# Output of a DFT surrogate for real and hypothetical materials (not first-principles results)

monoclinic Co₃Ni₁₃ in Cm, no. 8; ML-DFT-HSE06; predicted energy band gap 0.00 eV
triclinic AsNb₃S₈ in P1, no. 1; ML-DFT-HSE06; predicted energy band gap 0.65 eV